Estimates only: a machine-learned model predicted what each named method would give, and no value below is a calculation or measurement. Some random noise has been added.

Note on P on F's site next to interstitial Cl in CaF2 (Fm-3m): binding energy (positive if they attract) (between neutral defects) with ML-predicted hybrid DFT (HSE06) is 3.5 eV.
The table lists the ML-predicted hybrid DFT (HSE06) binding energy (positive if they attract) (between neutral defects) for Li on Ti's site next to interstitial Cl in rutile TiO2 (P42/mnm) as about 3.21 eV.
For a complex of one hafnium atom in place of a host W atom and a vacant W site at nearest-neighbour separation in single-layer WSe2, ML-predicted hybrid DFT (HSE06) gives the pairing energy (isolated neutral defects minus neutral pair, positive if bound) as 0.4 eV.
ML-predicted hybrid DFT (HSE06) predicts the binding energy (cost of moving the two defects far apart, all species neutral) for a complex of a single boron atom replacing W and the O_Se substitutional defect at nearest-neighbour separation in single-layer WSe2 to be 0.4 eV.
Based on ML-predicted hybrid DFT (HSE06), the binding energy of the complex for neutral defects (> 0 is attractive) for the V_Si-Cu_N complex in sinoite (disilicon dinitride oxide) is estimated at 7.4 eV.
Result for a defect pair of cadmium incorporated on the boron sublattice and ruthenium incorporated on the boron sublattice in zinc-blende boron nitride, ML-predicted hybrid DFT (HSE06) level, binding energy of the complex for neutral defects (energy released on pairing): 0.8 eV.
Within the ML-predicted hybrid DFT (HSE06) approximation, the binding energy (positive if they attract) (between neutral defects) for the Mo–Ru complex ($\mathrm{Mo_{i}}$–$\mathrm{Ru_{i}}$) in GaP takes the value about 1.1 eV.
For reference, the ML-predicted hybrid DFT (HSE06) binding energy of the complex for neutral pair from neutral constituents (positive if bound) for the P–B complex (PAl–BAl) in alpha-Al2O3 (R-3c) is 2.40 eV.
Note on Cl on C's site next to Ni on C's site in C (Fd-3m): binding energy (positive if they attract) (between neutral defects) with ML-predicted hybrid DFT (HSE06) is about 5.5 eV.
ML-predicted hybrid DFT (HSE06) complex binding energy (neutral pair from neutral constituents, > 0 is attractive) for the Cr$_{\mathrm{Si}}$-Sn$_{\mathrm{Si}}$ associate in zircon (ZrSiO$_{4}$): about 0.76 eV.
Property: binding energy E$_b$ for neutral defects (energy cost of separating the pair); system: a V$_\text{As}$-S$_\text{As}$ pair in CuAu-I ordered In$_{0.5}$Ga$_{0.5}$As (No. 115, ordered alloy); ML-predicted hybrid DFT (HSE06) value: 0.8 eV.
Density functional theory with ML-predicted hybrid DFT (HSE06) puts the association energy (neutral defects, > 0 is attractive) for a pair made of an oxygen substitutional on sulfur and a carbon interstitial (O(S)–Cᵢ) in 2H-WS₂ at 0.9 eV.
Here the association energy (positive = bound) for neutral defects for a pair made of Pd at an interstitial site and Co at an interstitial site in rhombohedral AlLaO3 (R-3c) is given by ML-predicted hybrid DFT (HSE06) as 0.7 eV.
The ML-predicted hybrid DFT (HSE06) result for the pair binding energy (energy of the isolated neutral defects minus that of the neutral pair) of lanthanum on the W sublattice adjacent to an adsorbed boron atom in single-layer WSe2 is about 2.5 eV.
For the tellurium–zirconium complex (Te(O)–Zr(i)) in C-type Sc2O3, we find the ML-predicted hybrid DFT (HSE06) E_bind (energy cost of separating the pair) for neutral pair from neutral constituents to be 0.9 eV.
With the ML-predicted hybrid DFT (HSE06) functional, the pair binding energy (neutral charge states, negative if unbound) for a pair of adjacent defects in single-layer MoS2 comprising the Bi_S substitutional defect and substitutional palladium on the Mo site works out to 1.8 eV.
Checked the ML-predicted hybrid DFT (HSE06) binding energy for neutral pair from neutral constituents (positive if bound) for a complex of substitutional Te on the O site and Hf at an interstitial site (Te_O–Hf_i) in alpha-aluminum oxide and got about 0.9 eV.
